Estimated by a model fitted to DFT

According to surrogate r2SCAN+rVV10, I-42d AgGaTe2(110) on P42/mnm MgH2(100) has a work of separation of 0.56 J m⁻².

At the surrogate r2SCAN+rVV10 level, PdCoO2(01-15)/ZrTe3(001) shows a work of separation of 1.3 J m⁻².